# Surrogate-model predictions

Tl6Ti2O6S [P21/m], (10-1) surface by ML-r²SCAN+rVV10 → surface energy 0.26 J/m2
C$_{12}$H$_9$InO$_6$ [Pmc2$_1$], vacancy on the carbon sublattice by ML-HSE06 hybrid DFT (remark: further charges may be stable) → transition level above valence band (+1/0) 0.34 eV
Ca$_2$Ge$_3$O$_8$ [C2/m] by ML-HSEsol → predicted band gap 5.06 eV
SnIn$_2$AlSr$_3$ [P$\bar{3}$m1], In–Sr antisite pair, charge: 0 by ML-r2SCAN meta-GGA → energy to exchange two nearby atoms 1.87 eV
BeBaSe$_2$ [Pnma], (111) surface by ML-r2SCAN meta-GGA → surface energy 0.39 J/m2
amorphous GaGeSiTeSe (atomic ratio Ga:Ge:Si:Te:Se = 15:24:10:15:36) by ML-r²SCAN+D3 (remark: a learned potential made the glass) → predicted gap without tail states 1.48 eV
La2Mo2C3 [P-6m2] by ML-r2SCAN meta-GGA → shear modulus 70 GPa
Ta$_2$Ba$_4$O$_9$ [P$\bar{6}$], (21$\bar{3}$0) surface by ML-r2SCAN meta-GGA → ionization potential 3.74 eV